Machine-learning estimates, not calculations

monoclinic ZrO2 (P21/c), N on O's site next to interstitial Cr | surrogate DFT-HSE06 | Eb (neutral defects, > 0 is attractive) 3 eV
hafnium oxide HfO2 (Pca2_1), oxygen-site tellurium next to hafnium-site carbon | estimated DFT-HSE06 | Eb (neutral defects, > 0 is attractive) 2.78 eV
beta-Ga2O3 (C2/m), Zn on Ga's site next to interstitial Be | ML-estimated DFT-HSE06 (remark: shallow levels aren't counted) | (+/2+) thermodynamic transition level above the valence band edge 0.16 eV
wurtzite AlN (P63mc), Mo on Al's site next to interstitial N | ML-estimated DFT-HSE06 | Eb (Mo_Al^+ + N_i^- → (Mo_Al–N_i)^0, > 0 is attractive) 2.3 eV
bixbyite In2O3, interstitial nitrogen (N_i) diffusion, -3 charge state | surrogate DFT-r2SCAN | migration barrier 2.15 eV
θ-Al2O3 (C2/m), aluminum-site titanium next to aluminum-site silicon | surrogate DFT-HSE06 (remark: shallow levels aren't counted) | (0/+) thermodynamic transition level above the valence band edge 5.15 eV
4H-SiC (P63mc), P on C's site next to interstitial Li | ML-estimated DFT-HSE06 | Eb (P_C^+ + Li_i^+ → (P_C–Li_i)^2+, > 0 is attractive) -0.28 eV
Si, manganese at an interstitial site next to an iron substitutional | estimated DFT-HSE06 | Eb (Fe_Si^0 + Mn_i^2+ → (Fe_Si–Mn_i)^2+, > 0 is attractive) 0.67 eV